(10-10) ordered Ba0.5Sr0.5CO3 surface (No. 150), from the bulk band edges
functional: ML-HSE06 hybrid DFT
ionization potential: 7.07 eV